Estimates for ideal, clean interfaces

Ibam V6Si5(010) on Pm-3m LaZn(100) was studied in surrogate r2SCAN+rVV10, where its work of separation equals 3.18 J/m².

the orthorhombic W₂C (111)/cubic ZnAl₂S₄ (100) interface was studied in surrogate r2SCAN+rVV10 (remark: this method failed a lab check: work of separation), where its work of separation equals 2.2 J/m².

Within surrogate r2SCAN+rVV10, Ce (001) on a V₂C (110) substrate (remark: this method has passed no lab check, and failed one on pairs that react) is found to have a work of separation of 3.37 J/m².

the hexagonal V₂AlC (0001)/trigonal Mg₄Ta₂O₉ (0001) interface was studied in surrogate r2SCAN+rVV10 (remark: this method failed a lab check: work of separation), where its work of separation equals 2.72 J/m².

Within surrogate r2SCAN+rVV10, the cubic SrO (100)/tetragonal ZrO₂ (101) interface is found to have a work of separation of 0.72 J/m².

Within surrogate r2SCAN+rVV10, the orthorhombic NiSb₂ (101)/tetragonal AgInSe₂ (101) interface (remark: this method failed a lab check: work of separation) is found to have a work of separation of 0.67 J/m².

the orthorhombic CuTe (001)/cubic PdSb₂ (111) interface was studied in surrogate r2SCAN+rVV10, where its work of separation equals 0.93 J/m².

the orthorhombic AuSn₄ (010)/cubic LaPd₃ (100) interface was studied in surrogate r2SCAN+rVV10, where its work of separation equals 2.78 J/m².

the orthorhombic TaB (111)/cubic SrPd₂ (100) interface was studied in surrogate r2SCAN+rVV10, where its work of separation equals 2.96 J/m².

Within surrogate r2SCAN+rVV10, the cubic Rh₂P (111)/hexagonal WC (112̄0) interface is found to have a work of separation of 3.61 J/m².

Within surrogate r2SCAN+rVV10, Pnna BiTaO4(110) on Pnna BiNbO4(110) is found to have a work of separation of 1.82 J/m².

the monoclinic Ca₃WO₆ (101̄)/tetragonal BaTiO₃ (110) interface was studied in surrogate r2SCAN+rVV10, where its work of separation equals 2.45 J/m².

the cubic PdCu₃ (111)/hexagonal SrPd₅ (101̄0) interface was studied in surrogate r2SCAN+rVV10, where its work of separation equals 3.36 J/m².

La (111) on a MgF₂ (101) substrate was studied in surrogate r2SCAN+rVV10 (remark: this method failed a lab check: a work of adhesion's change between two substrates), where its work of separation equals 0.73 J/m².

the cubic ZrMo₂ (111)/tetragonal V₃S (110) interface was studied in surrogate r2SCAN+rVV10, where its work of separation equals 4.14 J/m².

the hexagonal TaB₂ (101̄2)/cubic YZn (100) interface was studied in surrogate r2SCAN+rVV10, where its work of separation equals 3.66 J/m².

the monoclinic TaSb₂ (101̄)/trigonal Ge₂Sb₂Te₅ (0001) interface was studied in surrogate r2SCAN+rVV10 (remark: this method failed a lab check: work of separation), where its work of separation equals 0.33 J/m².

Within surrogate r2SCAN+rVV10, P63mc MoN(10-10) on P63/mmc Ru(10-10) is found to have a work of separation of 4.54 J/m².

Within surrogate r2SCAN+rVV10, the hexagonal NbSi₂ (0001)/cubic ScAl₃ (111) interface is found to have a work of separation of 3.25 J/m².

Pm-3n Mo3Ge(100) on Pm-3m Sr3SnO(100) was studied in surrogate r2SCAN+rVV10, where its work of separation equals 2.45 J/m².

Within surrogate r2SCAN+rVV10, the rhombohedral Mo₃Te₄ (101̄1)/monoclinic Ta₆S (101̄) interface is found to have a work of separation of 1.83 J/m².

Within surrogate r2SCAN+rVV10, the cubic YPt₃ (100)/tetragonal TaNi₂ (112) interface is found to have a work of separation of 5.57 J/m².

Within surrogate r2SCAN+rVV10, the hexagonal SrPd₅ (101̄0)/hexagonal ZrNi₃ (0001) interface is found to have a work of separation of 3.95 J/m².

the orthorhombic Cu₂HgSiSe₄ (110)/tetragonal YVO₄ (110) interface was studied in surrogate r2SCAN+rVV10, where its work of separation equals 0.48 J/m².